{"compound": "Os(0001) coating on Ta-ended TaB₂(0001)", "method": "ML-r2SCAN+rVV10", "remark": "this method failed a lab check", "W_sep [J m-2]": 6.41}
{"compound": "NaMgSnPS", "space_group": "#186", "method": "ML-r2SCAN+rVV10", "directionally averaged lattice thermal conductivity κl at room temperature for a monoisotopic composition (Peierls–Boltzmann equation, r2SCAN) [W/m-K]": 3.5}
{"compound": "YV₃O₉", "space_group": "#20", "system": "(401) surface, from the bulk band edges", "method": "ML-HSE06 hybrid DFT", "valence band maximum below the vacuum level [eV]": 9.62}
{"compound": "K₄Sc₃US₈", "space_group": "#1", "system": "calculated at 300 K", "method": "ML-r2SCAN meta-GGA", "κL (isotopically pure) [W/m-K]": 2.42}
{"compound": "Be₈Sn₇SiSb₁₆", "space_group": "#82", "system": "(114) surface", "method": "ML-r2SCAN meta-GGA", "surface energy [J m-2]": 0.72}
{"compound": "ZrV₃Ni₃S₄", "space_group": "#148", "method": "ML-HSE06 hybrid DFT", "estimated band gap [eV]": 0.00}
{"compound": "In0.125Ga0.875As/MgS0.125Se0.875 on InP(001)", "method": "ML-HSE06 + spin-orbit coupling", "remark": "this method failed a lab check", "hole barrier from In₀.₁₂₅Ga₀.₈₇₅As into MgS₀.₁₂₅Se₀.₈₇₅ [eV]": 1.96}
{"compound": "TiC(100)/KPrTe₂(101̄4) stack", "method": "ML-r2SCAN+rVV10 with HSE06 band edges", "remark": "this method failed a lab check; 4f levels left out", "n-type barrier height [eV]": 1.10}